# Machine-learning estimates for possibly hypothetical materials

When an oxygen-on-astatine antisite defect (OAt) in LaBi2O4At [P4/mmm, no. 123] (at the chemical potential limit most favorable to the defect) is calculated with ML-r²SCAN with HSE06 band edges (remark: further charges may be stable), the formation energy ΔEf with the Fermi level at the center of the bandgap is 1.16 eV.

We ran ML-r²SCAN with HSE06 band edges on a nitrogen-for-oxygen substitution (NO) in antimony sulfate [P21/c, no. 14] (at the chemical potential limit most favorable to the defect) (remark: further charges may be stable) and found that its formation energy ΔEf with the Fermi level at the center of the bandgap is 2.05 eV.

When a vacancy on the calcium sublattice (VCa) in calcium sulfite [P63, no. 173] (at the chemical potential limit most favorable to the defect) is calculated with ML-r²SCAN with HSE06 band edges (remark: further charges may be stable), the formation energy ΔEf with the Fermi level at the center of the bandgap is -0.50 eV.

We ran ML-r²SCAN with HSE06 band edges on an arsenic-on-zinc antisite defect (AsZn) in BaZn2As2 [P-3m1, no. 164] (at the chemical potential limit most favorable to the defect) (remark: further charges may be stable) and found that its formation energy ΔEf with the Fermi level at the center of the bandgap is 1.73 eV.

We ran ML-r²SCAN with HSE06 band edges on a vacancy on the fluorine sublattice (VF) in HgSnF6 [R-3, no. 148] (at the chemical potential limit most favorable to the defect) (remark: further charges may be stable) and found that its formation energy ΔEf with the Fermi level at the center of the bandgap is 0.21 eV.

We ran an ML model of the study of a defect (r²SCAN, against HSE06's band edges) on a holmium-for-zinc substitution (HoZn) in BeZnSi2As4 [I-4, no. 82] (remark: further charges may be stable) and found that its ΔHf of the defect at EF = E_VBM + Eg/2 in its most favorable growth limit is 2.86 eV.

We ran an ML model of the study of a defect (r²SCAN, against HSE06's band edges) on interstitial hydrogen (H_i) in BaLaAlHfO6 [R3, no. 146] (remark: further charges may be stable) and found that its ΔHf of the defect at EF = E_VBM + Eg/2 in its most favorable growth limit is 1.56 eV.

We ran ML-r²SCAN+rVV10 with HSE06 band edges on a vacancy on the copper sublattice (v_Cu) in Cu6NbVTe8 [P-42m, no. 111] (at the chemical potential limit most favorable to the defect) (remark: further charges may be stable) and found that its formation energy ΔEf with the Fermi level at the center of the bandgap is 0.34 eV.

When a vacancy on the aluminum sublattice (VAl) in Ba4Al2P2Ru9O3 [P21/c, no. 14] (at the chemical potential limit most favorable to the defect) is calculated with ML-r²SCAN with HSE06 band edges (remark: further charges may be stable), the formation energy ΔEf with the Fermi level at the center of the bandgap is 2.30 eV.

We ran ML-r²SCAN+rVV10 with HSE06 band edges on a vacancy on the aluminum sublattice (VAl) in Al3AsSe6 [P-1, no. 2] (at the chemical potential limit most favorable to the defect) (remark: further charges may be stable) and found that its formation energy ΔEf with the Fermi level at the center of the bandgap is 0.63 eV.

We ran an ML model of the study of a defect (r²SCAN, against HSE06's band edges, with one trapped carrier's self-interaction removed) on a manganese-for-nickel substitution (MnNi) in Mg6NiO8 [Fm-3m, no. 225] (remark: further charges may be stable) and found that its ΔHf of the defect at EF = E_VBM + Eg/2 in its most favorable growth limit is 0.26 eV.

When P on Sn's site in Na6CrSn3Se9S [P21/c] (in the growth that favours it most) is calculated with ML-r²SCAN with HSE06 band edges (remark: further charges may be stable), the formation energy ΔEf with the Fermi level at the center of the bandgap is 0.86 eV.